Approximate values from a learned model for known or invented materials (not calculations):

LaLi3As2(110) slab (No. 31); ML-r2SCAN meta-GGA; ionization potential: 3.61 eV
BeBiKF6(010) slab (No. 11); ML-r2SCAN meta-GGA; ionization potential: 8.03 eV
Mg2BaN2(001) slab (No. 62); ML-r2SCAN meta-GGA; ionization potential: 2.20 eV
SnTi3O8(011) slab (No. 10); ML-r2SCAN meta-GGA; ionization potential: 8.03 eV